Rough figures, taken from calculations and perturbed at random

* monoclinic ZrO2, 1NN complex of substitutional Ti on the Zr site with F at an interstitial site: approximate HSE06 (remark: Ti_Zr–F_i can rearrange into a lower defect; F_i can rearrange into a lower defect) binding energy (positive if they attract) (Ti_Zr(0) + F_i(-1) → Ti_Zr–F_i(-1)) 0.36 eV
* wurtzite AlN (P63mc), complex of S at a site normally held by N and a single Si atom replacing Al at nearest-neighbour separation: approximate HSE06 binding energy of the pair in charge state 0 1.44 eV
* 2H-MoS2 (P63/mmc), complex of Ti replacing a Mo atom and a Mo vacancy: approximate HSE06 (remark: Ti_Mo–v_Mo(-3) may not be converged) stabilization energy of the pair in Ti_Mo(-2) + v_Mo(-1) → Ti_Mo–v_Mo(-3) 0.11 eV
* wurtzite GaN (P63mc), nearest-neighbor pair of interstitial F and Fe replacing a Ga atom: approximate HSE06 (remark: Fe_Ga–F_i(+1) can rearrange into a lower defect; Fe_Ga–F_i can rearrange into a lower defect; F_i can rearrange into a lower defect) fixed-charge binding energy for Fe_Ga(0) + F_i(+1) → Fe_Ga–F_i(+1) -0.26 eV
* β-Ga2O3, Si on Ga's site next to Zn on Ga's site: approximate HSE06 Fermi-level-dependent binding energy at the conduction band's bottom 0.65 eV
* α-Al2O3 (R-3c), Ge_Al-N_O complex: approximate HSE06 binding energy (positive if they attract) (Fermi level at mid-gap) 1.32 eV
* α-quartz SiO2, complex of one N atom in place of a host O atom and one Hf atom in place of a host Si atom at nearest-neighbour separation: approximate HSE06 (remark: Hf_Si–N_O(+3) may not be converged) binding energy (positive if they attract) (Hf_Si(0) + N_O(+1) + 2 h⁺ → Hf_Si–N_O(+3)) 2.08 eV
* monoclinic HfO2 (P21/c), vacant O site paired with N substituting for O at nearest-neighbour distance: approximate HSE06 (remark: the host may rearrange around N_O–v_O(+5); the host may rearrange around N_O(+3)) binding energy for N_O(+3) + v_O(+2) → N_O–v_O(+5) -0.64 eV